cubic Cs(100) on cubic PbS(100) was studied in ML-r²SCAN+rVV10 (remark: this method failed a lab check), where its work of separation equals 0.5 J/m².